Neither calculated nor measured, every value below is a machine-learned model's estimate of what the named method would find. Some random noise has been added.

We report the estimated r2SCAN interfacial segregation energy (energy at the preferred interface site, taking the semiconductor interior as zero) for substitutional Ge on the Si site located at the Si(001)/Nb3Ge boundary (remark: an idealized interface) as 0.19 eV.
The estimated HSE06 prediction for the binding energy (neutral pair relative to its separate neutral parts, positive if bound) of the 1NN complex of substitutional Ag on the Si site with Pt at an interstitial site in SiGe is 1.78 eV.
Within the estimated HSE06 approximation, the defect-pair binding energy for the nearest-neighbour configuration of the N interstitial and F at an interstitial site in BAs (remark: all defects neutral) takes the value 2.4 eV.
Estimated HSE06 puts the neutral-pair binding energy for the Nb-on-Si substitution adjacent to a single vanadium atom replacing Si in SiGe, ordered as zinc blende (the real alloy is random) at 0.8 eV.
The entry for an extra Mn atom between lattice sites at the buried interface of LaRh2-covered Ge(110) (remark: an idealized interface) records the estimated r2SCAN best-site segregation energy (interface minus semiconductor interior) as -2.35 eV.
The defect binding energy (pair and separate parts all uncharged, positive means bound) obtained with estimated HSE06 for an interstitial Co atom and a single La atom replacing Si side by side in SiGe (F-43m) is 2.0 eV.
System: vanadium at an interstitial site next to Ag at an interstitial site in β-Si3N4; functional: estimated HSE06; binding energy (drop in energy from two distant neutral defects to one neutral pair): about 0.87 eV.
For Ir(111)/Na2O(111) (antifluorite structure) with 11.5 atoms of O per square nanometre between film and substrate (remark: this method failed a lab check: a work of adhesion's change between two substrates), the relaxed work of separation expected from estimated r2SCAN+rVV10 is 0.8 J/m2.
Note that the estimated r2SCAN dopant segregation energy (best interface site relative to the semiconductor interior, negative if the interface is preferred) for the Ag interstitial at the boundary between Ge(110) and a film of Hf3Ge2 (remark: an idealized interface) is -2.00 eV.
If estimated r2SCAN+rVV10 is used for the AgMg(110)/ScB2(10-11) (aluminium diboride structure) interface after the addition of B at an areal density of 9.6 nm^-2 (remark: this method has passed no lab check, and failed one on pairs that react), the resulting relaxed work of adhesion is 1.7 J/m2.
The estimated HSE06 value of the neutral-pair binding energy (positive when the pair is more stable than its separate neutral parts) for a defect pair in diamond with an interstitial Li atom next to interstitial Cl is 3.29 eV.
With estimated HSE06, the association energy (energy released on pairing, with all species neutral) for Ni substituting for Si paired with one Ru atom in an interstitial position at nearest-neighbour distance in SiGe (F-43m) is 1.7 eV.
